Estimated by a model fitted to DFT

ML-predicted r2SCAN+rVV10 gives a Cu3Au (111) coating on Ca-ended orthorhombic perovskite-type CaTiO3 (010) (remark: this method failed a lab check: a work of adhesion's change between two substrates) a work of separation (WoS) of 0.97 J m⁻².
ML-predicted r2SCAN+rVV10 gives Pm-3m NiAl(110) on Pnma SrZrO3(001) (remark: this method failed a lab check: work of separation) a work of interfacial separation of 1.5 J m⁻².